# Values estimated by a neural network for materials that may not exist (not first-principles results)

With ML-HSE06 with spin–orbit coupling, we obtain for the In0.25Al0.75P/GaSb heterojunction, coherently strained to (001)-oriented InP (remark: this method failed a lab check) a valence band offset (In0.25Al0.75P relative to GaSb) of -1.4 eV. Calculations on BGaF6 (C2/m) with ML-r²SCAN+rVV10 yield a formation energy per atom of -3.0 eV per atom. With ML-HSE06, on the structure from r²SCAN+U, we obtain for InTi2P3O12 (R-3c) an electronic contribution to the dielectric constant of 3.7. With ML-r2SCAN, we obtain for a (001) slab of Ca2Ni5Cu5 intermetallic (Pmmm) a surface energy of 1.6 J m⁻². With an ML model of a dielectric-dependent hybrid with spin–orbit coupling, we obtain for the β-Al1.5In0.5O3/β-Al1.25In0.25Ga0.5O3 heterojunction, coherently strained to (−201)-oriented β-Al0.75Ga1.25O3 (remark: this method failed a lab check) a valence band offset (β-Al1.5In0.5O3 relative to β-Al1.25In0.25Ga0.5O3) of 0.1 eV. Calculations on lithium titanium arsenide (Li2TiAs2) (P-3m1) with ML-TASK yield a predicted VBM–CBM gap of 0.0 eV. Calculations on yttrium iridium silicide (Y5Ir4Si14) (P21/c) with ML-r2SCAN yield a Drude plasma frequency of 2.0 eV. Calculations on non-crystalline La0.62Al0.3Ti0.08O1.54 with ML-r2SCAN (remark: a learned potential made the glass) yield a static dielectric constant ε_0 of 20. Calculations on magnesium manganese oxide (Mg2Mn3O7) (C2/m) with ML-r²SCANh yield an electronic contribution to the dielectric constant of 4.6. With ML-r²SCAN with HSE06 band edges, we obtain for Sc on Ta's site in ScTaO4 (I41/a) (remark: further charges may be stable) a trap level E_t − E_v (0/-1) of 1.0 eV. With ML-r2SCAN, we obtain for the Cd–Hg exchange defect in ordered Hg0.25Cd0.75Te (I-42m) (charge: 0) a total energy change on exchanging the positions of two nearby atoms of 0.0 eV. Calculations on molybdenum mononitride (P63mc) with ML-r²SCAN+rVV10 yield a Drude plasma frequency of 3.3 eV. With ML-r²SCAN with HSE06 band edges, we obtain for ScSb on AlN(10-10) (remark: this method failed a lab check) an n-type SBH of 2.4 eV. Calculations on a ZrRu2/GaN (10-10) Schottky contact with ML-r2SCAN yield an interfacial energy σ of 0.9 J m⁻². Calculations on the Al5FeGeMoRh2(102) surface (I-4) with ML-r2SCAN yield a vacuum work function of 4.5 eV. With ML-r²SCAN+rVV10, we obtain for silver gold antimonide (Ag3Au2Sb) (P-62m) a formation energy per atom of 0.0 eV per atom. With ML-r2SCAN, we obtain for non-crystalline La0.68Si0.32OxNy (N/(N+O) = 0.11) (remark: a learned potential made the glass) a predicted band gap (tail states included) of 3.5 eV. Calculations on a (113) slab of strontium aluminum cobalt silicide (Sr3Al6Co8Si6) (P1) with ML-r2SCAN yield a surface energy of 1.4 J m⁻². With ML-r2SCAN, we obtain for CaNbFe intermetallic (Fmm2) a predicted VBM–CBM gap of 0.0 eV. Calculations on Sr3Ga11 intermetallic (I41/amd) with ML-PBEsol yield a formation energy per atom of -0.4 eV per atom. With ML-r²SCAN+rVV10 with HSE06 band edges, we obtain for monolayer α-In2Se3 (tetrahedral In down) in contact with Os (0001) (remark: this method failed a lab check) an n-type SBH of 0.1 eV. With ML-GW (G₀W₀@r²SCAN), we obtain for chromium trioxide (Pna21) a predicted VBM–CBM gap of 4.1 eV. Calculations on Ga15FeAs16O48 (P31m) with ML-r2SCAN yield a predicted VBM–CBM gap of 1.9 eV. With ML-r2SCAN, we obtain for Nb5CuTe18Pd7Au6 (P4/mmm) a Drude plasma frequency of 1.9 eV. Calculations on the (310) surface of HfZrNb2 (Fm-3m) with ML-r2SCAN yield a vacuum work function of 3.6 eV. With ML-r2SCAN, we obtain for TcCu on amorphous ZrO2 (remark: a learned potential made the glass; this method failed a lab check) an effective work function (EWF) of 4.1 eV. Calculations on magnesium niobium germanide (MgNbGe) (P4/nmm) with ML-r2SCAN yield an electron-phonon resistivity at 300 K of 22 μΩ cm. Calculations on a crystalline W3YN4/a-HfO2 gate stack, with 4.5 O/nm² at the interface with ML-r2SCAN (remark: a learned potential made the glass) yield an unrelaxed W_ad of 4.1 J m⁻². With an ML model of a calculation of effective masses (r²SCAN on HSE06's structure, without spin-orbit coupling), we obtain for BiAsS4 (I-4) an average hole effective mass of 1.4 m_0. With ML-r2SCAN, we obtain for V15Pt (Pm-3m) a Drude plasma frequency of 5.4 eV. Calculations on the (10-12) surface of La3CuS5 (P63/mcm) with ML-r²SCAN+rVV10 yield a surface energy of 0.9 J m⁻². Calculations on SnAs2IrSeO (Pca21) with ML-r²SCAN, without spin-orbit coupling yield a conduction-band effective mass of 0.9 m_0.